ML-HSE06 + SOC gives Mg0.125Zn0.875O/In0.1875Al0.8125N on AlN(0001) (remark: this method failed a lab check) an Ev(first layer) - Ev(second layer) of 0.32 eV.